Estimated by a model fitted to DFT

compound, functional, remark, W_sep [J/m²]
ScPt(110) [Pm-3m]/TaTe₂(20-1) [C2/m], ML-estimated r2SCAN+rVV10, -, 1.42
Nb(100) [Im-3m]/CaP(10-10) [P-62m], ML-estimated r2SCAN+rVV10, this method failed a lab check: work of separation, 2.39
Bi(0001) [R-3m]/LaYO₃(110) [Pnma], ML-estimated r2SCAN+rVV10, this method failed a lab check: work of separation, 0.41
LiZn(100) [Fd-3m]/Pd₂Si(10-10) [P-62m], ML-estimated r2SCAN+rVV10, -, 2.61
CoAl(110) on HfO2(−111) (baddeleyite structure), ML-estimated r2SCAN+rVV10, this method failed a lab check: a work of adhesion's change between two substrates, 1.25
CdTe(110) [F-43m]/Ca₃WO₆(10-1) [P2₁/c], ML-estimated r2SCAN+rVV10, -, 0.52
MgTe₂O₅(001) [Pbcn]/SrO(100) [Fm-3m], ML-estimated r2SCAN+rVV10, -, 0.49
SrN₆(001) [Fddd]/BiCuS₂(001) [Pnma], ML-estimated r2SCAN+rVV10, -, 0.39
P63/mmc Hf2S(0001) on I4/mcm Hf2Ge(101), ML-estimated r2SCAN+rVV10, -, 3.3
C2/m TaSb2(10-1) on P42/mnm MoO2(100), ML-estimated r2SCAN+rVV10, -, 0.47
Co₂Si(001) [Pnma]/Mn₅Ge₃(10-10) [P6₃/mcm], ML-estimated r2SCAN+rVV10, -, 3.14
CoGe₂(110) [Cmce]/Re(10-10) [P6₃/mmc], ML-estimated r2SCAN+rVV10, -, 4.27
P-6m2 WC(11-20) on P4/nmm LaOCl(001), ML-estimated r2SCAN+rVV10, this method failed a lab check: work of separation, 0.59
SrNb₄O₆(001) [P4/mmm]/Hf₅Ge₃(10-10) [P6₃/mcm], ML-estimated r2SCAN+rVV10, -, 2.18
YCu₅(0001) [P6/mmm]/ThP(100) [Fm-3m], ML-estimated r2SCAN+rVV10, -, 2.17
ErMg(100) [Pm-3m]/Ca₂Ga₂O₅(110) [Ima2], ML-estimated r2SCAN+rVV10, this method failed a lab check: work of separation, 2.38
Ag(110) [Fm-3m]/Ba₂SnO₄(001) [I4/mmm], ML-estimated r2SCAN+rVV10, this method failed a lab check: work of separation, 0.93
Pt(110) [Fm-3m]/C(110) [Fd-3m], ML-estimated r2SCAN+rVV10, this method failed a lab check: work of separation, 4.45
Cmcm CsCuO(100) on P-421m AgYTe2(001), ML-estimated r2SCAN+rVV10, -, 0.65
R-3c ScBO3(10-11) on P21/c SrBiO3(10-1), ML-estimated r2SCAN+rVV10, -, 1.02
As₂Se₃(010) [P2₁/c]/BaZrN₂(001) [P4/nmm], ML-estimated r2SCAN+rVV10, -, 0.59
Ni₃P(100) [I-4]/TiPtGe(110) [F-43m], ML-estimated r2SCAN+rVV10, this method failed a lab check: work of separation, 3.4
NiAl(110) [Pm-3m]/ZnV₂O₆(201) [C2/m], ML-estimated r2SCAN+rVV10, this method failed a lab check: work of separation, 1.44
ScSe(100) [Fm-3m]/Sr₂Ta₂O₇(010) [Cmcm], ML-estimated r2SCAN+rVV10, this method failed a lab check: work of separation, 1.23